Compound  Symmetry  Functional  Remark  Result
amorphous B60Si34P6 oxide  -  ML-r²SCAN with HSE06's shift  a learned potential made the glass; this method failed a lab check  estimated Tauc gap 8.03 eV
FeOI  Pmmn, No. 59  ML-r²SCAN+U+rVV10  -  hole mass 0.60 m_e
Ga<sub>4</sub>Co<sub>3</sub>Mn (110) surface  P4/mmm, No. 123  ML-RPBE  -  adsorption energy of CO by RPBE -1.58 eV
RhCr<sub>3</sub>B<sub>3</sub>  Cmcm, No. 63  ML-r2SCAN  -  estimated band gap 0.00 eV